A fitted model's guesses for known or invented materials (not first-principles results):

Q: What does ML-r²SCAN give for tetragonal Pd2V3 in I4/mmm, #139?
A: The resistivity times mean free path along worst axis is 24.5 ×10⁻¹⁶ Ω m².

Q: What does ML-DD-r2SCANH with spin-orbit coupling give for In2Se5 in C2/m?
A: The excess of the least direct gap over the band gap by DD-r2SCANH is 0.261 eV.

Task: estimate the ML-r²SCAN result for orthorhombic SrMgPt2Ga4 in Amm2, #38.
Answer: elastic constant (C11) 124 GPa

Task: estimate the ML-r²SCAN result for triclinic LiPuO2(PO4) in P-1, #2.
Answer: hydrostatic bulk modulus 41 GPa

Task: estimate the ML-r2SCAN+rVV10 shifted to the HSE06 gap result for triclinic AuInS2 in P-1, #2.
Answer: onset of direct absorption at 10 per μm 2.98 eV

Task: estimate the ML-r2SCAN+U result for Cu2VMn3F8 in P4332.
Answer: gap slope with pressure 14 meV/GPa

Task: estimate the ML-r²SCAN result for tetragonal Cu2AlZn3 in P4/mmm, #123.
Answer: interband ε2 (0.5 eV) 65

Q: What does ML-r2SCAN+rVV10 give for Cu(001) on SrMoO4(112) (scheelite structure) (remark: this method failed a lab check)?
A: The contact angle is 128 degrees.

Task: estimate the ML-r2SCAN+U result for ZnVSeO5 in P-3m1.
Answer: hydrostatic bulk modulus 75 GPa

Q: What does ML-r2SCAN+rVV10 and r2SCAN give for rhombohedral Bi2Sn2Te5 in R3m, #160?
A: The largest shear d is 25.3 pC/N.

Q: What does ML-r²SCAN give for Nb6CoAs2 in P-62m?
A: The universal anisotropy index is 0.107.

Task: estimate the ML-r²SCAN result for hexagonal Mg3NiRh2In3 in P-62m, #189.
Answer: interband ε2 (0.5 eV) 85